Values estimated by a neural network for real and hypothetical materials (not simulated directly)

ML-DFT-r2SCAN run on W₇Pt₄₈PdCuIn₇ (No. 31) finished: mean field temperature = 61 K
ML-DFT-r2SCAN run on Cr₂AlNb₂Ti₃B₁₄ (No. 164) finished: interband ε2 (5 eV) = 10
ML-DFT-r2SCAN run on OsKLaSrO₆ (No. 1) finished: distance to the next conduction band of its spin = 0.1 eV
ML-r2SCAN+rVV10 run on TiRb₂Br₄F₂ (No. 12) finished: estimated least direct gap = 1.9 eV